Properties predicted by machine learning for real and hypothetical materials.

According to ML-r²SCAN, a neutral vacant Sc site (VSc) in Sn2PtLaSc (C2/m, No. 12) (Sc-rich chemical potentials) has a change of net moment of 0.01 μB.
According to ML-r²SCAN+rVV10, a neutral vacant Sr site (VSr) in In2Sr3As4 (Pnnm, No. 58) (Sr-rich chemical potentials) has a change of net moment of 0.00 μB.
At the ML-r²SCAN level, a neutral vacant O site (VO) in NiBiKTeO6 (Pc, No. 7) (O-rich chemical potentials) shows a change of net moment of 0.00 μB.
According to ML-r²SCAN+U, a neutral vacant Te site (VTe) in NiTeO4 (P2/m, No. 10) (Te-rich chemical potentials) has a change of net moment of 1.31 μB.
At the ML-r²SCAN+rVV10 level, a neutral vacant Se site (VSe) in Sr4As2Se (Fd-3m, No. 227) (Se-rich chemical potentials) shows a change of net moment of 0.00 μB.
At the ML-r²SCAN level, a neutral vacant La site (VLa) in AlLa3C (Pm-3m, No. 221) (La-rich chemical potentials) shows a change of net moment of -0.01 μB.
At the ML-r²SCAN level, a neutral vacant Sr site (VSr) in Al2SrO4 (P63, No. 173) (Sr-rich chemical potentials) shows a change of net moment of 1.82 μB.
At the ML-r²SCAN+U level, a neutral vacant O site (VO) in FeLa2SbO7 (Pmmn, No. 59) (O-rich chemical potentials) shows a change of net moment of 0.01 μB.
At the ML-r²SCAN+rVV10 level, a neutral vacant Zn site (VZn) in ZnCd7Te8 (F-43m, No. 216) (Zn-rich chemical potentials) shows a change of net moment of 0.00 μB.
At the ML-r²SCAN level, a neutral vacant C site (VC) in NiLaC2 (Amm2, No. 38) (C-rich chemical potentials) shows a change of net moment of 0.00 μB.
According to ML-r²SCAN+U, a neutral vacant O site (VO) in BeTi2O10P2 (P21/c, No. 14) (O-rich chemical potentials) has a change of net moment of 0.00 μB.
According to ML-r²SCAN+rVV10, a neutral vacant Te site (VTe) in BiLiTe2 (R-3m, No. 166) (Te-rich chemical potentials) has a change of net moment of 0.00 μB.
According to ML-r²SCAN, a neutral Si vacancy in Fe2Si (Pnma) (Si-rich) has a change of net moment of 2.18 μB.
At the ML-r²SCAN level, a neutral vacant Ca site (VCa) in Ca2NF (Fd-3m, No. 227) (Ca-rich chemical potentials) shows a change of net moment of 1.93 μB.
At the ML-r²SCAN level, a neutral vacant N site (VN) in GaTi3N (P1, No. 1) (N-rich chemical potentials) shows a change of net moment of 0.01 μB.
According to ML-r²SCAN, a neutral vacant O site (VO) in SnRh2ZnO6 (Pca21, No. 29) (O-rich chemical potentials) has a change of net moment of 0.01 μB.
At the ML-r²SCAN level, a neutral vacant Ba site (VBa) in Sn3Ba2P2O2 (P1, No. 1) (Ba-rich chemical potentials) shows a change of net moment of 0.00 μB.
At the ML-r²SCAN level, a neutral vacant O site (VO) in MgLaO5 (P-1, No. 2) (O-rich chemical potentials) shows a change of net moment of -0.04 μB.
At the ML-r²SCAN level, a neutral vacant Ca site (VCa) in PdCaO3 (R-3m, No. 166) (Ca-rich chemical potentials) shows a change of net moment of 0.75 μB.
According to ML-r²SCAN, a neutral vacant O site (VO) in TaAl2O5 (P-1, No. 2) (O-rich chemical potentials) has a change of net moment of 0.00 μB.
According to ML-r²SCAN, a neutral vacant In site (VIn) in AlIn3P4 (P-43m, No. 215) (In-rich chemical potentials) has a change of net moment of 2.27 μB.
According to ML-r²SCAN, a neutral vacant Mo site (VMo) in Mo6ScGe6 (Amm2, No. 38) (Mo-rich chemical potentials) has a change of net moment of 0.00 μB.
At the ML-r²SCAN level, a neutral Y vacancy in Y7NbN8 (Fm-3m) (Y-rich) shows a change of net moment of 0.00 μB.
According to ML-r²SCAN, a neutral vacant Te site (VTe) in Sc7Te (Cmcm, No. 63) (Te-rich chemical potentials) has a change of net moment of 0.06 μB.